{"formula": "ScSeI", "sg": "Pbam", "xc": "ML-r2SCAN+rVV10", "isotropic average of the lattice thermal conductivity tensor at 300 K without isotopic disorder (phonon Boltzmann equation, r2SCAN meta-GGA) [W/mK]": 2.99}
{"formula": "MnSe", "sg": "F-43m", "xc": "ML-r2SCAN, quasi-harmonic to first order", "r2SCAN-calculated average linear thermal expansivity at T = 300 K [10⁻⁶/K]": 3.2}
{"formula": "hcp Lu (10-10) on AlInSb2 (100) (P-4m2) [zincblende (110)]", "xc": "ML-r2SCAN+rVV10 with HSE06 band edges", "remark": "this method failed a lab check", "barrier height ΦBn [eV]": 0.42}
{"formula": "CdRh2Se4", "sg": "Fd-3m", "case": "Br replacing Se", "xc": "ML-r2SCAN with HSE06 band edges", "remark": "further charges may be stable", "(+1/0) charge transition level above the VBM [eV]": 1.21}
{"formula": "AlP/In0.25Ga0.75As0.3125P0.6875 interface on In0.25Al0.75P(001)", "xc": "ML-HSE06+SOC", "remark": "this method failed a lab check", "band offset VBM(AlP) − VBM(In0.25Ga0.75As0.3125P0.6875) [eV]": -0.75}
{"formula": "cubic pyrochlore Ge2Sc2O7", "case": "Sc diffusing interstitially, ion charge: 3, path: the easiest", "xc": "ML-HSE06 on a learned potential's paths", "migration energy [eV]": 1.86}
{"formula": "RbTaO3", "sg": "Pm-3m", "xc": "ML-DFT (LDA)", "predicted energy band gap [eV]": 2.06}
{"formula": "Cu6Sn5", "sg": "C2/c", "case": "neutral missing Sn atom, Sn-rich", "xc": "ML-DFT (r2SCAN)", "defect formation enthalpy ΔHf [eV]": 0.92}
{"formula": "Cmcm Hf3AlN(001) on Fm-3m ZrO2(111)", "xc": "ML-r2SCAN+rVV10 with HSE06 band edges", "remark": "this method failed a lab check", "barrier height ΦBn [eV]": 0.75}
{"formula": "a-Si0.5Al0.32Y0.18OxNy (N/(N+O) = 0.06)", "xc": "ML-DFT (r2SCAN)", "remark": "a learned potential made the glass", "E_form [eV per atom]": -3.01}
{"formula": "Fe3Si(111) surface", "sg": "Pm-3m", "xc": "ML-RPBE", "Ead of O using RPBE [eV]": -0.27}
{"formula": "RbH9C13N4O9", "sg": "Cmce", "xc": "ML-r2SCAN+rVV10", "effective mass of electrons [m₀]": 5.7}
{"formula": "CaMn4Sn6", "sg": "I-42m", "xc": "ML-DFT (r2SCAN)", "predicted energy band gap [eV]": 0.00}
{"formula": "Al2SeS", "sg": "P6_3", "xc": "ML-DFT (r2SCAN)", "bulk modulus [GPa]": 21.8}
{"formula": "a-Ge39Sb26Te35", "xc": "ML-r2SCAN+rVV10", "remark": "a learned potential made the glass", "E_form [eV per atom]": 0.10}
{"formula": "VTc2Ni", "sg": "I4/mmm", "xc": "ML-DFT (r2SCAN)", "formation energy from the elements [eV per atom]": -0.11}
{"formula": "Na2GeMo3O8(10-10) surface", "sg": "P6_3mc", "case": "from the bulk band edges", "xc": "ML-r2SCAN+U", "ionization potential [eV]": 4.62}
{"formula": "Hg(UO2)2(SeO4)3", "sg": "P-1", "case": "missing U atom", "xc": "ML-hybrid DFT (HSE06)", "remark": "further charges may be stable", "(0/-1) charge transition level above the VBM [eV]": 2.01}
{"formula": "scheelite-type RbReO4", "xc": "ML-DFT (r2SCAN)", "formation energy from the elements [eV per atom]": -2.02}
{"formula": "InAs/In0.0625Al0.9375P0.0625Sb0.9375 on InAs(001)", "xc": "ML-HSE06+SOC", "remark": "this method failed a lab check", "band offset CBM(In0.0625Al0.9375P0.0625Sb0.9375) − CBM(InAs) [eV]": 1.35}
{"formula": "MnI", "sg": "P-3m1", "xc": "ML-DFT (r2SCAN)", "electronic dielectric permittivity εel (r2SCAN meta-GGA)": 5.30}
{"formula": "Ag6(HfF6)F6", "sg": "Pc", "xc": "ML-DFT (r2SCAN)", "remark": "without LO-TO splitting", "highest-frequency Γ mode without LO–TO splitting [1/cm]": 542}
{"formula": "two-layer NbO2I slab", "xc": "ML-r2SCAN+rVV10", "remark": "this method failed a lab check", "work of separation [J m⁻²]": 0.267}
{"formula": "C12HNF10", "sg": "C2", "case": "(100) surface, from the bulk band edges", "xc": "ML-hybrid DFT (HSE06)", "ionization potential [eV]": 6.97}